Machine-learning estimates for possibly hypothetical materials (not calculations)

ML-r²SCAN with spin–orbit coupling gives LaYCuTe₃P₆Se₉ (C2/c) a r²SCAN energy gap with spin-orbit interaction of 0.5 eV. ML-r²SCAN with spin–orbit coupling gives Sr₄PtTi₂O₁₀ (Cmce) a r²SCAN energy gap with spin-orbit interaction of 2.0 eV.